Provenance: each value below was estimated by a machine-learned model emulating the named method, and none was calculated or measured. Some random noise has been added.

Within ML-estimated HSE06, the complex binding energy (sum of the two neutral formation energies minus that of the neutral pair) for Al2O3 (C2/m) containing a single Ag interstitial and the V_Al defect as nearest neighbours comes to about 10.0 eV.
System: a defect pair in zinc-blende GaP with the W_Ga substitutional defect next to one vanadium atom in an interstitial position; functional: ML-estimated HSE06; pairing energy (isolated neutral defects minus neutral pair, positive if bound): 1.5 eV.
The neutral binding energy (referenced to the two isolated neutral defects, positive if pairing is favoured) obtained with ML-estimated HSE06 for the nearest-neighbour configuration of Ge on the Cd sublattice and a single S atom replacing Te in CdTe is about 0.4 eV.
Entry for one In atom in place of a host Zn atom directly beside the Li-on-Zn substitution in ZnO: ML-estimated HSE06 pair binding energy (neutral charge states, negative if unbound) = 2.97 eV.
For the neutral complex binding energy for a single Sn atom replacing La immediately neighbouring a vacancy on the La sublattice in LaAlO3, the ML-estimated HSE06 value is about 3.3 eV.
ML-estimated HSE06 predicts the pairwise binding energy for one Sn atom in place of a host Hf atom adjacent to a single Sc interstitial in HfO2 (Pca21) (remark: all defects neutral) to be about 1.33 eV.
In the ML-estimated HSE06 description of HfSiO4 (I41/amd) containing a single Zr atom replacing Si and the Co_i defect as nearest neighbours (remark: all defects neutral), the pair binding energy is 1.79 eV.
In the case of the nearest-neighbour configuration of Mn substituting for La and C substituting for La in hexagonal La2O3, the pair stabilization energy (energy saved by combining two neutral defects into a neutral complex) from ML-estimated HSE06 is 0.4 eV.
We report the ML-estimated HSE06 pair stabilization energy (energy saved by combining two neutral defects into a neutral complex) for a pair of adjacent defects in θ-Al2O3 comprising a single Pt atom replacing Al and interstitial Cr as 2.8 eV.
Question: For the 1NN complex of the Cd_Zn substitutional defect with the P_Zn substitutional defect in ZnTe (F-43m), what is the pair binding strength (energy by which the neutral pair lies below its separate neutral constituents) in ML-estimated HSE06? Answer: 0.7 eV.
The table lists the ML-estimated HSE06 binding energy (neutral pair relative to its separate neutral parts, positive if bound) for a vacancy on the Hf sublattice as a nearest neighbour of the C-on-Hf substitution in polar orthorhombic HfO2 as 1.3 eV.
For a complex of substitutional Hf on the In site and C substituting for Ga at nearest-neighbour separation in InGaAs2 (P-4m2), the ML-estimated HSE06 pair binding energy (energy of the isolated neutral defects minus that of the neutral pair) is 0.4 eV.
The pair binding energy for a pair of adjacent defects in 3C-SiC comprising a single Ni interstitial and the P_C substitutional defect (remark: all defects neutral), according to ML-estimated HSE06, is 0.59 eV.
For the Sr_Zr substitutional defect next to a single Sb atom replacing Hf in Hf0.5Zr0.5O2 in hafnia's polar orthorhombic form, with Hf and Zr in alternate (001) planes, the ML-estimated HSE06 defect binding energy (pair and separate parts all uncharged, positive means bound) is 4.4 eV.
